Surrogate-model predictions

With ML-predicted r²SCAN+rVV10, we obtain for SmRh (110)/MoB2 (10-14) a work of separation of 3.1 J/m².
With ML-predicted r²SCAN+rVV10, we obtain for La2SiO5 (−101) (X1 oxyorthosilicate structure) covered by Zr (0001) (remark: this method failed a lab check: a work of adhesion's change between two substrates) a work of separation of 1.6 J/m².
With ML-predicted r²SCAN+rVV10, we obtain for N-terminated TaN (10−12) (tungsten carbide structure) covered by Ni (001) (remark: this method has passed no lab check, and failed one on pairs that react) a work of separation of 3.1 J/m².
With ML-predicted r²SCAN+rVV10, we obtain for P-6m2 MoC(10-10) on Pnnm FeP2(010) (remark: this method failed a lab check: work of separation) a work of separation of 2.9 J/m².
With ML-predicted r²SCAN+rVV10, we obtain for LiC (101)/ScF3 (110) a work of separation of 0.4 J/m².
Calculations on GeO2 (0001) (quartz structure) covered by W (110) with ML-predicted r²SCAN+rVV10 (remark: this method failed a lab check: a work of adhesion's change between two substrates) yield a work of separation of 0.7 J/m².
With ML-predicted r²SCAN+rVV10, we obtain for Ta (110)/CaGa4O7 (100) (remark: this method failed a lab check: work of separation) a work of separation of 3 J/m².
With ML-predicted r²SCAN+rVV10, we obtain for α-W (110)/hexagonal La (0001) a work of separation of 3.2 J/m².
Calculations on V2Se9 (110)/PdSe2 (001) with ML-predicted r²SCAN+rVV10 yield a work of separation of 0.2 J/m².
Calculations on Pm-3m FeNi3(111) on Fm-3m ScSb(100) with ML-predicted r²SCAN+rVV10 yield a work of separation of 2.6 J/m².
With ML-predicted r²SCAN+rVV10, we obtain for BaO (110) (rock salt structure) covered by Pb (111) (remark: this method failed a lab check: a work of adhesion's change between two substrates) a work of separation of 0.8 J/m².
With ML-predicted r²SCAN+rVV10, we obtain for CoPt (100)/W2B (211) a work of separation of 5.4 J/m².